Task: estimate the ML-r²SCANh result for SrGeN2 (space group I4/mcm).
Answer: ε(0) 15.0

Task: estimate the ML-r²SCAN and HSE06 result for B7AsO12 (space group P213).
Answer: ε(0) 4.10

Task: estimate the ML-r²SCAN+rVV10 and HSE06 result for C24H18Cl2N4O2 (space group P-1).
Answer: ε(0) 4.02

Task: estimate the ML-r²SCAN+U, with HSE06's ε∞ result for Ba4Zn3CuO8 (barium zinc copper oxide) (space group R-3m).
Answer: ε(0) 14.7

Q: What does ML-r²SCAN give for Al2Mn2ZrMgRaO14 (space group R-3)?
A: The ε(0) is 15.5.

Q: What does ML-r²SCAN give for BaCaAg2P2 (barium calcium silver phosphide) (space group P21/m)?
A: The ε(0) is 23.1.

Q: What does ML-PBEsol+U give for CaSc2O5 (space group Pmmn)?
A: The ε(0) is 14.4.

Task: estimate the ML-r²SCAN+U and HSE06 result for Y2AlSbO7 (space group Imma).
Answer: ε(0) 17.3